Surrogate-model predictions

{"formula": "HfZrO4", "sg": "Pc", "case": "In on Zr's site next to In on Zr's site, an ordered alloy", "xc": "ML-estimated HSE", "remark": "shallow levels aren't counted", "transition level ε(2-/0) measured from the VBM [eV]": 1.19}
{"formula": "monoclinic hafnium oxide", "sg": "P21/c", "case": "nitrogen–potassium defect pair (N_O–K_i)", "xc": "surrogate HSE", "remark": "shallow levels aren't counted", "transition level ε(2+/3+) measured from the VBM [eV]": 1.45}
{"formula": "2H-aluminum nitride", "case": "iron–zinc defect pair (Fe_Al–Zn_Al)", "xc": "surrogate HSE", "remark": "shallow levels aren't counted", "transition level ε(-/0) measured from the VBM [eV]": 1.15}
{"formula": "alpha-alumina", "case": "sodium–tin defect pair (Na_Al–Sn_Al)", "xc": "ML-estimated HSE", "remark": "shallow levels aren't counted", "transition level ε(0/+) measured from the VBM [eV]": 0.87}
{"formula": "4H-silicon carbide", "sg": "P63mc", "case": "silver–boron defect pair (Ag_Si–B_C)", "xc": "ML-estimated HSE", "remark": "shallow levels aren't counted", "transition level ε(3-/2-) measured from the VBM [eV]": 2.66}
{"formula": "alpha-quartz silica", "sg": "P3221", "case": "carbon–tellurium defect pair (C_Si–Te_O)", "xc": "ML-HSE", "remark": "shallow levels aren't counted", "transition level ε(2-/0) measured from the VBM [eV]": 7.03}